Formula, Space group, Case, Functional, Phononic thermal diffusivity [mm²/s]
C8H4CuPt4NiS4, P42/mmc, calculated at 300 K, ML-r²SCAN+rVV10, 3.10
Si3P3S4O8, C2/c, calculated at 300 K, ML-r²SCAN+U, 1.50
Ga2FeCu2BSe8, Pccm, calculated at 300 K, ML-r²SCAN+rVV10, 1.60
KLiCoO2, P-1, calculated at 300 K, ML-r²SCAN+U, 1.01
Sr2NBr, R-3m, at 300 K, ML-r²SCAN+rVV10, 2.42
AcLaY6V8O32, P21/c, calculated at 300 K, ML-r²SCAN, 0.95
GeCO3, R-3c, calculated at 300 K, ML-r²SCAN+U, 0.83
Ba2InO3Cl, P4/nmm, at 300 K, ML-r²SCAN, 1.04
YGaO3, Pnma, calculated at 300 K, ML-r²SCAN, 2.44
AgSnAsS5, Pbam, calculated at 300 K, ML-r²SCAN+rVV10, 0.47
Mg3Zn2CdSi2P8, P21, calculated at 300 K, ML-r²SCAN, 3.29
Ba2MgSbAs, Cmc21, at 300 K, ML-r²SCAN+rVV10, 1.70
PbIn2S4, Pnma, calculated at 300 K, ML-r²SCAN+rVV10, 0.48
Sc2HgS4, C2/m, at 300 K, ML-r²SCAN, 1.38
Na3BiCl6, P-31c, at 300 K, ML-r²SCAN+U, 0.49
ordered BaTe0.25Se0.75, P2/c, calculated at 300 K, ML-r²SCAN+rVV10, 4.2
La9InNiAg2Ge2Te21, P63, calculated at 300 K, ML-r²SCAN, 0.61
KH2S3, P-1, calculated at 300 K, ML-r²SCAN+rVV10, 0.58
CoPO3, P-1, calculated at 300 K, ML-r²SCAN+U, 1.51
Sr2GeO4, Pnma, calculated at 300 K, ML-r²SCAN, 2.35
Na2CuHgF6, P21/c, calculated at 300 K, ML-r²SCAN+U, 0.47
SrSnSiO5, C2/c, calculated at 300 K, ML-r²SCAN, 1.41
Na8TaNb7O24, R3, calculated at 300 K, ML-r²SCAN, 0.92
Rb3TaSe4, Pnma, calculated at 300 K, ML-r²SCAN+rVV10, 0.280